compound	space group	system	method	remark	result
Ti₃MoHf₂N₂	No. 156	-	ML-r2SCAN meta-GGA	-	plasma energy ħω_p 3.00 eV
I41/amd ScVO4(101) on Pm-3m Rb3AuO(110)	-	-	ML-r²SCAN+rVV10 with HSE06 band edges	-	valence band lineup (ScVO₄ measured from Rb₃AuO) -2.75 eV
(120) Sr(OH)₂·H₂O surface	No. 26	from the bulk band edges	ML-HSE06 hybrid DFT	-	IP 6.40 eV
monolayer GeSe on Ru(0001)	-	-	ML-r²SCAN+rVV10	-	unrelaxed work of adhesion 2.51 J/m^2
crystalline AlC on amorphous Al2O3 with 2 O/nm² between them	-	-	ML-r2SCAN meta-GGA	a learned potential made the glass; this method failed a lab check	effective metal work function 3.57 eV
monolayer bismuth oxychloride in contact with cobalt disilicide (110)	-	-	ML-r²SCAN+rVV10	-	unrelaxed work of adhesion 0.27 J/m^2
F-43m aluminum arsenide (110) with a P6₃/mmc InGaO₃(11-20) overlayer	-	-	ML-r²SCAN+rVV10 with HSE06 band edges	-	valence band lineup (InGaO₃ measured from AlAs) -2.71 eV
EuY₂TaO₇	No. 147	-	ML-r2SCAN meta-GGA	-	E_f -3.58 eV atom⁻¹
tantalum(110) on a quartz-type germanium dioxide (0001) substrate	-	-	ML-r²SCAN+rVV10 with HSE06 band edges	-	n-type SBH 0.72 eV
Ga2Ti2O7	I-42m	-	ML-HSE06 hybrid DFT	-	total (electronic + ionic) dielectric constant 30.4
zinc/H-terminated diamond(110) interface	-	-	ML-r2SCAN meta-GGA	-	interface energy -0.35 J/m^2
CaZn₂FeCo	No. 12	-	ML-GGA-PBEsol	-	bulk resistivity at room temperature 40.7 μΩ·cm
silicon boron aluminum oxynitride glass (Si₀.₆₉B₀.₂₃Al₀.₀₈O₀.₈₄₇N₀.₆₆₅)	-	-	ML-r2SCAN meta-GGA	a learned potential made the glass	ε_s 5.61
AgTa₀.₂₅Nb₀.₇₅O₃/K₀.₅Na₀.₅NbO₃ heterostructure, pseudomorphic on KTaO₃(001)	-	-	an ML model of a dielectric-dependent hybrid + SOC	this method failed a lab check	conduction band lineup (K₀.₅Na₀.₅NbO₃ measured from AgTa₀.₂₅Nb₀.₇₅O₃) -0.03 eV
(001) NdFe₂Al surface	No. 51	-	ML-r2SCAN meta-GGA	-	workfunction 3.34 eV
NaBaBO₃	No. 12	-	ML-HSE06 hybrid DFT	-	high-frequency dielectric constant 2.83